cubic InP(110)/tetragonal Bi2O2Se(103), fit 2 by ML-r²SCAN+rVV10 (remark: this method failed a lab check) => work of separation 0.75 J/m²
orthorhombic PtGe(001)/CrB-type NiB(010) by ML-r²SCAN+rVV10 (remark: this method failed a lab check) => work of separation 2.16 J/m²
orthorhombic Co2Si(001)/cubic SrS(100) by ML-r²SCAN+rVV10 (remark: this method failed a lab check) => work of separation 1.06 J/m²
cubic La2Hf2O7(110)/cubic CaS(100) by ML-r²SCAN+rVV10 (remark: this method failed a lab check) => work of separation 0.60 J/m²
cubic CaTe(100)/skutterudite IrSb3(110) by ML-r²SCAN+rVV10 (remark: this method failed a lab check) => work of separation 0.71 J/m²
Fm-3m HfB12(111) on Fm-3m ZrN(100) by ML-r²SCAN+rVV10 (remark: this method failed a lab check) => work of separation 3.52 J/m²
F-43m AlSb(100) on F-43m GaAs(110), fit 2 by ML-r²SCAN+rVV10 (remark: this method failed a lab check) => work of separation 0.87 J/m²
hexagonal ZnO(11-20)/zircon-type GdVO4(110) by ML-r²SCAN+rVV10 (remark: this method failed a lab check) => work of separation 1.01 J/m²
cubic GeTe(111)/palmierite-type Sr3V2O8(0001) by ML-r²SCAN+rVV10 (remark: this method failed a lab check) => work of separation 0.57 J/m²
hexagonal MoS2(0001)/fcc Cu(111), fit 3 by ML-r²SCAN+rVV10 (remark: this method failed a lab check) => work of separation 1.08 J/m²
trigonal MgBe2N2(10-11)/orthorhombic CsPbBr3(010) by ML-r²SCAN+rVV10 (remark: this method failed a lab check) => work of separation 0.44 J/m²
Pbcn V2C(010) on Pnma Mg2SiO4(100) by ML-r²SCAN+rVV10 (remark: this method failed a lab check) => work of separation 1.82 J/m²
monoclinic Cu2SiSe3(010)/cubic BaO(100), fit 2 by ML-r²SCAN+rVV10 (remark: this method failed a lab check) => work of separation 0.71 J/m²
α-BiNbO4(010)/orthorhombic InVO4(011) by ML-r²SCAN+rVV10 (remark: this method failed a lab check) => work of separation 0.66 J/m²
rhombohedral Ti2O3(01-12)/1T-PdTe2(0001) by ML-r²SCAN+rVV10 (remark: this method failed a lab check) => work of separation 1.03 J/m²
cubic RbF(100)/tetragonal Fe2B(001) by ML-r²SCAN+rVV10 (remark: this method failed a lab check) => work of separation 0.58 J/m²